Estimated by a model fitted to DFT

According to surrogate HSE06, a single P atom replacing Hf in the first coordination shell of an interstitial H atom in monoclinic HfO2 in P21/c has an energy gain upon P_Hf(+1) + H_i(+1) → P_Hf–H_i(+2) of 0.51 eV.
At the ML-predicted HSE06 level, the Si_In-Be_i pair in bixbyite In2O3 shows a binding energy (positive if they attract) (Si_In(+1) + Be_i(+2) → Si_In–Be_i(+3)) of 0.13 eV.